| Formula | Symmetry | Case | Theory | Remark | Result |
|---|---|---|---|---|---|
| NiSn | P6/mmm | (0001) surface | ML-r2SCAN | - | r²SCAN adsorption energy of CO -1.9 eV |
| amorphous Si43Ge12Se33Te12 | - | - | ML-r²SCAN+D3 | a learned potential made the glass | formation energy -0.1 eV/atom |
| cubic tin (Sn) | Fd-3m | dilute Pt dopant | ML-r2SCAN | - | heat of solution with respect to the pure elemental solute 0.1 eV |
| orthorhombic CdTl8Be3Te16 | Amm2 | - | ML-r²SCAN+rVV10 | - | K_0 27 GPa |
| β-Ga2O3/β-(Al0.125Ga0.875)2O3 heterojunction grown on β-Al0.25Ga1.75O3(010) | - | - | an ML model of a dielectric-dependent hybrid+SOC | this method failed a lab check | valence band discontinuity ΔE_v (positive if higher in the first layer) 0.0 eV |
| orthorhombic Ta15Ni12Ge2SbPd6 | Immm | - | ML-r2SCAN | - | plasma frequency ω_p 2.5 eV |
| monoclinic CaZn2O3 | C2/m | - | ML-r²SCAN+U | - | effective mass of electrons 0.3 m_e |
| Sc3PtIn4 | P-6m2 | - | ML-r2SCAN | - | E_f -0.7 eV/atom |
| rhombohedral ZnGeBiAs | R3m | - | ML-r²SCAN+rVV10 | - | E_f 0.1 eV/atom |
| trigonal AgThLiAs2 | P3m1 | (21-30) surface plane | ML-r2SCAN | - | ionisation energy 4.2 eV |
| triclinic P4O7C | P-1 | (01-1) surface plane | ML-r²SCAN+D4 | - | ionisation energy 7.0 eV |
| InSe monolayer/Cu(111) interface | - | - | ML-r²SCAN+rVV10 | - | unrelaxed separation energy per unit area 0.8 J m⁻² |
| monoclinic BiNO6Se | C2/c | Se–N antisite pair, charge: 0 | ML-r2SCAN | - | energy cost of swapping two nearby atoms 2.6 eV |
| InAlSb (In fraction 0.8125)/InAlSb (In fraction 0.5625) heterojunction grown on In0.8125Al0.1875Sb(001) | - | - | ML-HSE06+SOC | this method failed a lab check | valence band discontinuity ΔE_v (positive if higher in the first layer) 0.1 eV |
| MgCuP | F-43m | - | ML-r2SCAN | - | effective mass of electrons 0.4 m_e |
| HgCdSe (Hg fraction 0.5)/InAlP (In fraction 0.875) heterojunction grown on In0.8125Ga0.1875As(110) | - | - | ML-HSE06+SOC | this method failed a lab check | conduction band discontinuity ΔE_c (positive if higher in the second layer) 0.7 eV |
| orthorhombic Cu2Y5Te2 | Cmce | (100) surface plane | ML-r²SCAN+rVV10 | - | work function 3.7 eV |
| cubic lanthanum hafnate (La2Hf2O7) | Fd-3m | (331) surface plane | ML-r²SCAN+rVV10 | - | E_surf 1.6 J m⁻² |
| orthorhombic scandium tantalate (ScTaO4) | Cmmm | - | ML-r2SCAN | - | effective hole mass 1.9 m_e |
| Si(110) contacted by Ti2Ga, with Ge segregation | - | - | ML-r2SCAN | - | interfacial energy per unit area (γ_int) 0.3 J m⁻² |
| amorphous Se86Co14 oxynitride with 63% N | - | - | ML-r2SCAN | a learned potential made the glass | static relative permittivity 9 |
| orthorhombic Fe4Nb3Ge4 | Immm | - | ML-r2SCAN | - | E_f -0.2 eV/atom |
| SnS monolayer/Cu(110) interface | - | - | ML-r²SCAN+rVV10 | - | unrelaxed separation energy per unit area 1.4 J m⁻² |
| HgCdSi2As4 | I-4 | - | ML-HSEsol | - | electronic part of the relative permittivity (ε_el) 12 |